Output of a DFT surrogate for known or invented materials (not simulated directly):

amorphous C38Fe56Si6 at 2.527 g/cm³ by ML-r2SCAN+rVV10 (remark: a learned potential made the glass) => Young modulus 260 GPa
Hf in P63/mmc, dilute Cr solute by ML-r²SCAN => solution energy E_sol (elemental solute reference) 0.82 eV
Hf₃V on an a-ZrO₂ substrate by ML-r²SCAN (remark: a learned potential made the glass; this method failed a lab check) => eWF 3.71 eV
junction between In₀.₂₅Ga₀.₇₅As₀.₁₈₇₅Sb₀.₈₁₂₅ and AlₓGa₁₋ₓSb (x = 0.375), (001) orientation, at the in-plane lattice constant of InP₀.₇₅Sb₀.₂₅ by ML-HSE06 with spin–orbit coupling (remark: this method failed a lab check) => valence band discontinuity ΔEv (positive if higher in the first layer) 0.10 eV